CaIn6Sn (P4/mmm) by ML-r2SCAN => permittivity at 633 nm (ε2) 19.9